ordered Cs$_{0.5}$Rb$_{0.5}$PaSe$_{3}$ (Fm-3m, cubic) by ML-r2SCAN+rVV10 → K$_{0}$ 56 GPa
TiMnCoGe (F-43m, cubic) by ML-DFT-r2SCAN (remark: without LO-TO splitting) → highest phonon wavenumber at q = 0 (without LO–TO splitting) 295 cm-1
Mg$_{3}$RhGa (Pmmn, orthorhombic) by ML-r2SCAN, quasi-harmonic to first order → direction-averaged linear expansion coefficient α$_{L}$(300 K) computed with the r2SCAN functional 16.5 10⁻⁶/K
In$_{x}$Ga$_{1-x}$As (x = 0.4375)–InAs$_{1-x}$P$_{x}$ (x = 0.5) heterointerface on a (001) GaAs substrate by ML-HSE06 with spin–orbit coupling (remark: this method failed a lab check) → ΔE$_{v}$ (In$_{0.4375}$Ga$_{0.5625}$As relative to InAs$_{0.5}$P$_{0.5}$) 0.10 eV
Ba$_{6}$NbZn$_{6}$Ag$_{7}$ (Amm2, orthorhombic) by ML-DFT-r2SCAN → K$_{0}$ 34.7 GPa
Bi3Zr on amorphous HfSiO4 by ML-DFT-r2SCAN (remark: a learned potential made the glass) → unrelaxed W$_{ad}$ 0.31 J/m²
In4Sb3N (P-43m), (100) surface by ML-DFT-r2SCAN → surface energy per unit area 0.42 J/m²
Cr$_{2}$InC (P6$_{3}$/mmc, hexagonal) by ML-DFT-PBEsol → formation energy per atom 0.01 eV/atom
La$_{4}$YON$_{4}$ (Cm, monoclinic), (21-1) facet by ML-r2SCAN+rVV10 → work function 1.97 eV
1L-SnS/Re (10-10) interface by ML-r2SCAN+rVV10 with HSE06 band edges (remark: this method failed a lab check) → barrier height Φ$_{Bn}$ 0.65 eV
Sr$_{2}$Ru$_{3}$GaN$_{4}$ (P-4m2, tetragonal) by ML-DFT-r2SCAN → free-carrier plasma frequency 3.65 eV
MgTi$_{5}$Ir$_{6}$ (Immm, orthorhombic) by ML-DFT-r2SCAN → estimated energy gap 0.00 eV